Estimated by a model fitted to DFT

Task: estimate the ML-predicted r2SCAN+rVV10 result for yttrium diboride (10-11) with a hafnium diboride (10-11) overlayer.
Answer: work of separation 2.76 J/m²

Task: estimate the ML-predicted r2SCAN+rVV10 result for Sr<sub>4</sub>As<sub>2</sub>O(001) with a t-HfO<sub>2</sub>(001) overlayer.
Answer: work of separation 1.2 J/m²

Q: What does ML-predicted r2SCAN+rVV10 give for ruthenium aluminide (110) in contact with molybdenum dioxide (−101) (remark: this method has passed no lab check, and failed one on pairs that react)?
A: The work of separation is 1.92 J/m².

Q: What does ML-predicted r2SCAN+rVV10 give for dititanium carbide (111) with a ditungsten carbide (010) overlayer?
A: The work of separation is 5.4 J/m².

Task: estimate the ML-predicted r2SCAN+rVV10 result for Pnma IrSi(101) on P63/mmc Cd(10-10).
Answer: work of separation 1.84 J/m²

Q: What does ML-predicted r2SCAN+rVV10 give for Ti<sub>2</sub>AlC(0001) with a LaMg<sub>3</sub>(110) overlayer?
A: The work of separation is 2.68 J/m².

Q: What does ML-predicted r2SCAN+rVV10 give for niobium triselenide (10-1) with a cubic tantalum nitride (100) overlayer?
A: The work of separation is 1.14 J/m².

Q: What does ML-predicted r2SCAN+rVV10 give for Fm-3m PrH2(111) on C2/m Ni3Sn4(100)?
A: The work of separation is 2.13 J/m².

Q: What does ML-predicted r2SCAN+rVV10 give for Fe(110) on B-ended ScB2(11−21) (aluminium diboride structure) (remark: this method has passed no lab check, and failed one on pairs that react)?
A: The work of separation is 4.66 J/m².

Task: estimate the ML-predicted r2SCAN+rVV10 result for strontium metasilicate (100) with a diyttrium carbide (10-14) overlayer (remark: this method failed a lab check: work of separation).
Answer: work of separation 1.05 J/m²

Q: What does ML-predicted r2SCAN+rVV10 give for C2/m TaAs2(20-1) on Pm-3m YbPd(110)?
A: The work of separation is 2.21 J/m².

Q: What does ML-predicted r2SCAN+rVV10 give for magnesium cyanamide (01-12) with a Cu<sub>3</sub>Al(100) overlayer (remark: this method failed a lab check: work of separation)?
A: The work of separation is 0.53 J/m².

Q: What does ML-predicted r2SCAN+rVV10 give for BaMg<sub>2</sub>As<sub>2</sub>(10-11) with a barium zinc oxysulfide (110) overlayer?
A: The work of separation is 1.4 J/m².

Task: estimate the ML-predicted r2SCAN+rVV10 result for magnesium silicide (110) with a calcium sulfate (100) overlayer.
Answer: work of separation 0.73 J/m²

Q: What does ML-predicted r2SCAN+rVV10 give for scandium phosphate (110) with an iron diphosphide (001) overlayer?
A: The work of separation is 0.72 J/m².

Q: What does ML-predicted r2SCAN+rVV10 give for Pnma Cr3C2(101) on I-42m Cu2ZnGeSe4(101) (remark: this method failed a lab check: work of separation)?
A: The work of separation is 2.62 J/m².